Machine-learning estimates, not calculations

estimated HSE06 predicts that a defect pair of a lithium interstitial and a carbon atom occupying an oxygen lattice site in cassiterite (SnO2) (remark: shallow levels aren't counted) has a (3+/5+) CTL above the VBM of 1.1 eV.
surrogate HSE06 predicts that N on P's site next to Sn on In's site in zinc-blende InP (F-43m) has a complex binding energy ((N_P–Sn_In)^+ formed from N_P^0 + Sn_In^+, > 0 is attractive) of -0.08 eV.